Estimates from a network trained on simulations

Ti5VN4 (R-3m), (10-110) surface / ML-RPBE / DFT (RPBE) adsorption energy for O*: -2.55 eV
amorphous Si$_{14.7}$Sc$_{10.2}$Ge$_{10.2}$O$_{65}$ / ML-r²SCAN with HSE06's shift (remark: a learned potential made the glass; this method failed a lab check) / estimated Tauc gap: 5.70 eV
Pd$_{2}$Ga/Si(111) Schottky contact / ML-r²SCAN with HSE06 band edges (remark: this method failed a lab check) / electron injection barrier: 0.65 eV
monolayer WSSe (Se side down) on Cu(100) / ML-r²SCAN+rVV10 with HSE06 band edges (remark: this method failed a lab check) / electron injection barrier: 0.86 eV
Cs$_{2}$TlAlF$_{6}$ (cesium thallium aluminum fluoride) (#225), 300 K / ML-r²SCAN / κ$_{lat}$ without phonon-isotope scattering: 0.92 W/mK
LaGe (lanthanum germanide) (#63) / ML-PBEsol / resistivity ρ at 300 K: 57 μΩ·cm
SrCaHoTmTc (#74) / ML-PBEsol / shear modulus: 19.1 GPa
orthorhombic BaTiO$_{3}$(010) covered by cubic NdHg(100) / ML-r²SCAN+rVV10 with HSE06 band edges (remark: this method failed a lab check; 4f levels left out) / electron injection barrier: 0.13 eV
Y$_{2}$ScIn$_{2}$Ga$_{5}$Ag$_{3}$ (#42), (010) surface plane / ML-r²SCAN / surface formation energy: 0.98 J m-2
ScGe$_{26}$PtN$_{37}$ (#36) / ML-HSE06 / estimated band gap: 2.43 eV
amorphous Si$_{28}$Zr$_{5.3}$O$_{66.7}$ / ML-r²SCAN+rVV10 (remark: a learned potential made the glass) / mass density ρ$_{m}$: 2.62 g cm⁻³
Mg3W2TeO12 (P2/c), neutral O vacancy, O-rich / ML-HSE06 / E$_{f}$: 2.16 eV
LiCo$_{5}$O$_{6}$ (lithium cobalt oxide) (#12), (10$\bar{1}$) surface plane / ML-r²SCAN / surface formation energy: 0.99 J m-2
tetragonal CaO$_{2}$(001)/cubic SrF$_{2}$(110) heterointerface / ML-r²SCAN+rVV10 with HSE06 band edges / valence-band edge of the film above that of the substrate: 3.07 eV
La$_{0.5}$Y$_{0.5}$Al$_{0.5}$In$_{0.5}$O$_{3}$/PbTiO$_{3}$ interface on KNbO$_{3}$(001) / an ML model of a dielectric-dependent hybrid + spin-orbit coupling (remark: this method failed a lab check) / valence-band edge of the first layer above that of the second layer: -1.31 eV
BiSbO$_{4}$ (#15), substitutional N impurity at the O site (N$_{\mathrm{O}}$) / ML-r²SCAN with HSE06 band edges (remark: further charges may be stable) / (−1/0) charge transition level above the VBM: 2.09 eV